Estimates, from a fitted model

Columns: ML-estimated elastic modulus [GPa]; ML-estimated bulk modulus B [GPa]; ML-estimated enthalpy of formation [eV/atom]
OC₀.₃₃N₀.₄₉₃S₀.₀₈₇ | 16.2 12 -0.41
Cu1 Ga1 | 132 110 -0.13
CuSiBiS | 71 67 -0.22
MgNiB3 | 270 170 -0.28
Mn2 Rb1 Ta1 | 44.9 34 0.13
V₁.₂₆Mo₁.₇₄Si | 347 240 -0.47
Ti0.92In0.08 | 126 100 -0.08
Hf₀.₂₆Ta₀.₇₄C₀.₉₄ | 499 320 -0.9
Ti₁.₉₃Ni₂Sn₁.₀₇ | 181 150 -0.51
Ag₃H₇C₁₀N | 19.0 17 0.21
Al1 B2 Ni2 | 254 190 -0.37
C3 Fe1 W1 Zr1 | 384 270 -0.35
Ba1 Ge2 Sr3 | 40.9 30 -0.59
Hg2WO5 | 70 64 -1.4
B6H5 | 22.6 13 -0.07
Y0.99Ca0.01CrO3 (Pnma) | 259 200 -3.2